# Neural-network predictions for possibly hypothetical materials (not first-principles results)

Task: estimate the ML-r2SCAN+rVV10 with HSE06 band edges result for Pnnm FeP2(010) on P63/mmc InSe(0001).
Answer: valence band step from InSe to FeP2 -0.5 eV

Task: estimate the ML-r2SCAN+rVV10 with HSE06 band edges result for Fm-3m CaO(100) on Fm-3m BaSe(100).
Answer: valence band step from BaSe to CaO -0.8 eV

Q: What does ML-r2SCAN+rVV10 with HSE06 band edges give for the tetragonal copper cadmium germanium selenide (001)/PbFCl-type neodymium oxychloride (001) heterojunction (remark: 4f levels left out)?
A: The valence band step from NdOCl to Cu2CdGeSe4 is 2.9 eV.

Q: What does ML-r2SCAN+rVV10 with HSE06 band edges give for the rhombohedral Ba2NF (01-12)/cubic lithium iodide (111) heterojunction, lattice match 2?
A: The valence band step from LiI to Ba2NF is 2.6 eV.

Task: estimate the ML-r2SCAN+rVV10 with HSE06 band edges result for the kesterite Cu2ZnGeTe4 (001)/rhombohedral KNdS2 (10-14) heterojunction (remark: 4f levels left out).
Answer: valence band step from KNdS2 to Cu2ZnGeTe4 1.5 eV

Q: What does ML-r2SCAN+rVV10 with HSE06 band edges give for the cubic carbon (110)/monoclinic hafnium triselenide (10-1) heterojunction, lattice match 4?
A: The valence band step from HfSe3 to C is -1.5 eV.

Q: What does ML-r2SCAN+rVV10 with HSE06 band edges give for the monoclinic SrBi2O4 (100)/cubic calcium oxide (100) heterojunction?
A: The valence band step from CaO to SrBi2O4 is 0.0 eV.

Q: What does ML-r2SCAN+rVV10 with HSE06 band edges give for the cubic boron phosphide (110)/cubic germanium telluride (100) heterojunction?
A: The valence band step from GeTe to BP is -0.9 eV.

Task: estimate the ML-r2SCAN+rVV10 with HSE06 band edges result for the cubic zinc selenide (110)/trigonal Rb2PtC2 (11-20) heterojunction.
Answer: valence band step from Rb2PtC2 to ZnSe -1.5 eV

Task: estimate the ML-r2SCAN+rVV10 with HSE06 band edges result for the cubic sodium fluoride (100)/monoclinic gadolinium niobate (110) heterojunction (remark: 4f levels left out).
Answer: valence band step from GdNbO4 to NaF -2.6 eV

Q: What does ML-r2SCAN+rVV10 with HSE06 band edges give for the chalcopyrite copper indium telluride (001)/cubic calcium selenide (100) heterojunction?
A: The valence band step from CaSe to CuInTe2 is 0.2 eV.

Task: estimate the ML-r2SCAN+rVV10 with HSE06 band edges result for Fm-3m PbSe(111) on Fd-3m Si(100).
Answer: valence band step from Si to PbSe 0.2 eV

Q: What does ML-r2SCAN+rVV10 with HSE06 band edges give for the cubic lithium bromide (100)/hexagonal tungsten diselenide (0001) heterojunction?
A: The valence band step from WSe2 to LiBr is -2.0 eV.

Q: What does ML-r2SCAN+rVV10 with HSE06 band edges give for the orthorhombic TcP3 (100)/tetragonal hafnium oxide (101) heterojunction?
A: The valence band step from HfO2 to TcP3 is 3.4 eV.

Q: What does ML-r2SCAN+rVV10 with HSE06 band edges give for the tetragonal zinc tin phosphide (100)/rhombohedral rhodium trifluoride (10-14) heterojunction?
A: The valence band step from RhF3 to ZnSnP2 is 1.2 eV.

Task: estimate the ML-r2SCAN+rVV10 with HSE06 band edges result for P63/mmc MoS2(0001) on C2/m BiSe2(10-1).
Answer: valence band step from BiSe2 to MoS2 -0.2 eV

Task: estimate the ML-r2SCAN+rVV10 with HSE06 band edges result for the tetragonal strontium hydride bromide (001)/orthorhombic Ag2GeS3 (110) heterojunction, lattice match 2.
Answer: valence band step from Ag2GeS3 to SrHBr -0.8 eV

Task: estimate the ML-r2SCAN+rVV10 with HSE06 band edges result for the rhombohedral NaInS2 (10-11)/orthorhombic lead zirconate (001) heterojunction.
Answer: valence band step from PbZrO3 to NaInS2 -0.1 eV

Task: estimate the ML-r2SCAN+rVV10 with HSE06 band edges result for the B1 potassium iodide (100)/tetragonal barium molybdate (101) heterojunction.
Answer: valence band step from BaMoO4 to KI 1.7 eV

Task: estimate the ML-r2SCAN+rVV10 with HSE06 band edges result for the trigonal silica (10-10)/orthorhombic scandium(III) selenide (001) heterojunction.
Answer: valence band step from Sc2Se3 to SiO2 -3.3 eV

Q: What does ML-r2SCAN+rVV10 with HSE06 band edges give for the hexagonal boron nitride (0001)/orthorhombic silver thiophosphate (100) heterojunction, lattice match 3?
A: The valence band step from Ag3PS4 to BN is -0.8 eV.

Task: estimate the ML-r2SCAN+rVV10 with HSE06 band edges result for the zircon-type zirconium silicate (100)/emplectite BiCuS2 (001) heterojunction.
Answer: valence band step from BiCuS2 to ZrSiO4 -2.9 eV

Task: estimate the ML-r2SCAN+rVV10 with HSE06 band edges result for the perovskite yttrium scandate (001)/tetragonal copper gallium diselenide (110) heterojunction.
Answer: valence band step from CuGaSe2 to YScO3 -2.2 eV

Task: estimate the ML-r2SCAN+rVV10 with HSE06 band edges result for Fm-3m PrN(100) on I-42d CuAlS2(101) (remark: 4f levels left out).
Answer: valence band step from CuAlS2 to PrN 1.6 eV

Q: What does ML-r2SCAN+rVV10 with HSE06 band edges give for P-3m1 SrZn2P2(0001) on P21/c La2SiO5(100)?
A: The valence band step from La2SiO5 to SrZn2P2 is 3.1 eV.

Q: What does ML-r2SCAN+rVV10 with HSE06 band edges give for the rhombohedral potassium lutetium sulfide (0001)/rhombohedral CuRhO2 (10-14) heterojunction, lattice match 2?
A: The valence band step from CuRhO2 to KLuS2 is 1.0 eV.

Q: What does ML-r2SCAN+rVV10 with HSE06 band edges give for F-43m BN(110) on C2/m Sc2Si2O7(110)?
A: The valence band step from Sc2Si2O7 to BN is 1.8 eV.

Task: estimate the ML-r2SCAN+rVV10 with HSE06 band edges result for the orthorhombic magnesium silicon nitride (010)/tetragonal Ba2HfS4 (001) heterojunction.
Answer: valence band step from Ba2HfS4 to MgSiN2 -0.3 eV

Q: What does ML-r2SCAN+rVV10 with HSE06 band edges give for the scheelite calcium tungstate (001)/cubic silver chloride (100) heterojunction?
A: The valence band step from AgCl to CaWO4 is -2.0 eV.

Q: What does ML-r2SCAN+rVV10 with HSE06 band edges give for the tetragonal barium hydride iodide (001)/orthorhombic copper cadmium germanium sulfide (110) heterojunction?
A: The valence band step from Cu2CdGeS4 to BaHI is -0.6 eV.

Q: What does ML-r2SCAN+rVV10 with HSE06 band edges give for the cubic sodium bromide (100)/tetragonal tin dioxide (100) heterojunction?
A: The valence band step from SnO2 to NaBr is 1.3 eV.

Q: What does ML-r2SCAN+rVV10 with HSE06 band edges give for the tetragonal tellurium dioxide (110)/orthorhombic AlInN2 (010) [wurtzite (10-10)] heterojunction?
A: The valence band step from AlInN2 to TeO2 is -0.5 eV.